Machine-learning estimates for real and hypothetical materials:

ML-r2SCAN+rVV10 predicts that Co (0001) on top of IrO2 (110) (rutile structure) has an interfacial spacing d of 1.4 Å.